Properties predicted by machine learning for possibly hypothetical materials (not calculations)

When Ag on c-BN(001) is calculated with ML-r²SCAN with HSE06 band edges (remark: this method failed a lab check), the n-type Schottky barrier height is 3.06 eV.
When germanium incorporated on the arsenic sublattice in ZnGaAs$_3$ (Pnn2, no. 34) is calculated with ML-HSE (remark: further charges may be stable), the charge-state transition level (0/-1) referenced to the VBM is 0.08 eV.
When the 1L-SnO/Ir(111) interface is calculated with ML-r²SCAN+rVV10, the ideal work of separation (unrelaxed) is 2.23 J/m2.
We ran ML-r²SCAN+rVV10 on monolayer ZrS2 on Ta(110) and found that its ideal work of separation (unrelaxed) is 3.12 J/m2.
When the Tl$_2$SrUS$_4$ (110) surface (Cmc2$_1$, no. 36) (from the bulk band edges) is calculated with ML-r²SCAN+rVV10, the IP is 4.18 eV.
We ran ML-r²SCAN on CaSc$_3$GeN$_5$ (P$\bar{1}$, no. 2) and found that its heat of formation is -1.55 eV atom⁻¹.
When manganese diffusion via vacancies in Co$_4$Mn$_9$O$_{26}$ (P321, no. 150) (ion charge: 2, path: the easiest) is calculated with ML-r²SCAN on a learned potential's paths, the migration energy is 2.54 eV.
We ran ML-r²SCAN+rVV10 with HSE06 band edges on the CaO(001)/CuZn(110) interface and found that its n-type Schottky barrier height is 2.93 eV.